Machine-learning estimates, not calculations

Calculations on arsenic at a nitrogen site paired with the aluminum vacancy in wurtzite AlN with surrogate HSE06 (remark: shallow levels aren't counted) yield a ε(+4/+3) above the valence band maximum of 0.33 eV. With ML-estimated HSE06 hybrid DFT, we obtain for an interstitial vanadium atom complexed with Zn incorporated on the Cu sublattice in Cu2O (Pn-3m) (remark: shallow levels aren't counted) a transition level above valence band (+2/+1) of 0.6 eV. With ML-estimated HSE06, we obtain for Sc on the Al site paired with an O vacancy in theta-Al2O3 (C2/m) (remark: shallow levels aren't counted) an energy of the +2/0 transition above the valence band top of 3.24 eV. Calculations on As on Si's site next to interstitial Cu in alpha-quartz SiO2 (P3221) with ML-estimated HSE06 (remark: shallow levels aren't counted) yield a +3/+2 charge-state transition energy above the VBM of 0.39 eV. With surrogate HSE06, we obtain for interstitial H next to interstitial Mn in diamond (remark: shallow levels aren't counted) a transition level above valence band (+2/+1) of 0.79 eV. Calculations on N on O's site next to interstitial Cl in wurtzite BeO with ML-HSE06 (remark: shallow levels aren't counted) yield a transition level above valence band (+2/+1) of 0.76 eV. Calculations on Li on Hf's site next to Y on Hf's site in baddeleyite-type HfO2 with ML-predicted HSE06 (remark: shallow levels aren't counted) yield a -2/-4 charge-state transition energy above the VBM of 2.13 eV. With ML-estimated HSE06, we obtain for Ba in place of one Zr atom paired with a F atom at an interstitial site in monoclinic ZrO2 (P21/c) (remark: shallow levels aren't counted) a transition level above valence band (0/-1) of 0.97 eV.